Rough figures, taken from calculations and perturbed at random

Calculations on Ca on Ga's site next to Mg on Ga's site in wurtzite GaN (P63mc) with approximate HSE yield a (-/0) charge transition level above the VBM of 0.26 eV.
With approximate HSE, we obtain for Si on Hf's site next to Ti on Hf's site in HfO2 (Pca21) (remark: the host may rearrange around Si_Hf–Ti_Hf(+2)) a (+/2+) charge transition level above the VBM of -0.14 eV.
Calculations on diffusion of interstitial N in θ-aluminum(III) oxide (-3 charge state) with approximate r²SCAN yield a migration barrier along [0 1 0] of 1.91 eV.
Calculations on Ge replacing Zr complexed with Sr replacing Zr (GeZr–SrZr) in monoclinic zirconium(IV) oxide with approximate HSE (remark: the host may rearrange around Ge_Zr–Sr_Zr(0)) yield a (2-/0) charge transition level above the VBM of 2.08 eV.
With approximate HSE, we obtain for N on O's site in HfZrO4 (Pc) (an ordered alloy) a (-/+) charge transition level below the CBM of 4.02 eV.
Calculations on Li replacing Zn complexed with Sn replacing In (LiZn–SnIn) in indium gallium zinc oxide (P2/m) (ordered arrangement of the alloy atoms) with approximate HSE yield a pair binding energy for E_F at the VBM (positive = bound) of -0.27 eV.
Calculations on diffusion of interstitial Cl in indium monophosphide (-1 charge state) with approximate HSE yield an energy barrier for three-dimensional migration of 0.87 eV.
Calculations on C replacing Si complexed with Mg replacing Si (CSi–MgSi) in α-quartz silicon(IV) oxide with approximate HSE (remark: C_Si–Mg_Si can rearrange into a lower defect; the host may rearrange around Mg_Si(0)) yield a pair binding energy for neutral pair from neutral constituents (positive = bound) of 1.4 eV.